Task: estimate the ML-r2SCAN result for the (10-1) surface of CsV3O8 [P21/m].
Answer: ionization potential (IP) 6.86 eV

Task: estimate the ML-r2SCAN result for a (001)-oriented surface of GaZnAgTe$_3$ [C222, #21].
Answer: ionization potential (IP) 5.25 eV

Q: What does ML-r²SCAN+rVV10 give for a (01-1)-oriented surface of C$_{17}$H$_{13}$ClCuN$_4$O$_4$ [P-1, #2]?
A: The ionization potential (IP) is 5.71 eV.

Q: What does ML-r²SCAN+rVV10 give for the (010) surface of Ag2HgSnS4 [Pc]?
A: The ionization potential (IP) is 5.93 eV.